These calculated values have been blurred a little, so none is exact

crystal  symmetry  system  method  remark  result
ferroelectric orthorhombic hafnium oxide  -  pair made of lanthanum substituting for hafnium and aluminum substituting for hafnium (LaHf–AlHf)  approximate HSE06  the host may rearrange around Al_Hf–La_Hf(0)  pairing energy (Al_Hf[0] + La_Hf[0] -> (Al_Hf–La_Hf)[0], positive = bound) 1.68 eV
rhombohedral perovskite lanthanum aluminate  -  pair made of nitrogen substituting for oxygen and calcium substituting for lanthanum (NO–CaLa)  approximate HSE06  Ca_La–N_O(+6) may not be converged; Ca_La–N_O(+5) may not be converged  (6+/5+) charge transition level above the VBM 0.29 eV
α-alumina  R-3c, no. 167  pair made of carbon substituting for oxygen and carbon substituting for oxygen (CO–CO)  approximate HSE06  C_O–C_O(+8) may not be converged; the host may rearrange around C_O–C_O(+8); C_O(+4) may not be converged; a level of C_O–C_O may be missing  pairing energy (C_O[4+] + C_O[4+] -> (C_O–C_O)[8+], positive = bound) -1.94 eV
alpha-gallium nitride  -  gallium vacancy (VGa)  approximate HSE06  -  (1+/0) charge transition level above the VBM 0.89 eV
4H-silicon carbide  -  pair made of scandium substituting for silicon and scandium substituting for silicon (ScSi–ScSi)  approximate HSE06  -  pairing energy (neutral pair from neutral constituents, positive = bound) -0.15 eV
β-gallium oxide  -  pair made of carbon substituting for oxygen and aluminum substituting for gallium (CO–AlGa)  approximate HSE06  -  (0/1−) charge transition level above the VBM 3.72 eV
bixbyite indium oxide  Ia-3, no. 206  pair made of molybdenum substituting for indium and carbon substituting for oxygen (MoIn–CO)  approximate HSE06  a level of C_O–Mo_In may be missing  pairing energy (C_O[2+] + Mo_In[1+] -> (C_O–Mo_In)[3+], positive = bound) 0.68 eV
zinc blende boron nitride  -  pair made of the nitrogen vacancy and silicon substituting for boron (VN–SiB)  approximate HSE06  -  (2+/1+) charge transition level above the VBM 2.22 eV